{"formula": "Sc4Co3Pd", "sg": "P4/mmm, No. 123", "xc": "ML-r²SCAN", "resistivity times mean free path [×10⁻¹⁶ Ω m²]": 15.5}
{"formula": "MoOsAlC", "sg": "P-3m1, No. 164", "xc": "ML-r²SCAN", "resistivity times mean free path [×10⁻¹⁶ Ω m²]": 11.1}
{"formula": "CaIrZn", "sg": "Imma, No. 74", "xc": "ML-r²SCAN", "resistivity times mean free path [×10⁻¹⁶ Ω m²]": 16.0}
{"formula": "YNbIn4Ga", "sg": "P4/mmm", "xc": "ML-r²SCAN", "resistivity times mean free path [×10⁻¹⁶ Ω m²]": 18.5}
{"formula": "Sc5Co4Zn", "sg": "P4/mmm, No. 123", "xc": "ML-r²SCAN", "resistivity times mean free path [×10⁻¹⁶ Ω m²]": 19.3}
{"formula": "o-ScRuSi", "xc": "ML-r²SCAN", "resistivity times mean free path [×10⁻¹⁶ Ω m²]": 15.8}
{"formula": "Zr5Ti5GeBi6", "sg": "P-31m", "xc": "ML-r²SCAN", "resistivity times mean free path [×10⁻¹⁶ Ω m²]": 31.0}
{"formula": "LaNb2Al2Pd18", "sg": "F-43m, No. 216", "xc": "ML-r²SCAN", "resistivity times mean free path [×10⁻¹⁶ Ω m²]": 33.7}
{"formula": "YMgTl2Te3Se", "sg": "P3, No. 143", "xc": "ML-r2SCAN+rVV10", "resistivity times mean free path [×10⁻¹⁶ Ω m²]": 59.2}
{"formula": "Ba2Co2P2Se", "sg": "C2/m, No. 12", "xc": "ML-r²SCAN", "resistivity times mean free path [×10⁻¹⁶ Ω m²]": 38.8}
{"formula": "Pu2Hf3MgCuN6", "sg": "Cmcm", "xc": "ML-r²SCAN", "resistivity times mean free path [×10⁻¹⁶ Ω m²]": 51.0}
{"formula": "LaScAu2Ga2", "sg": "P-3m1", "xc": "ML-r²SCAN", "resistivity times mean free path [×10⁻¹⁶ Ω m²]": 20.4}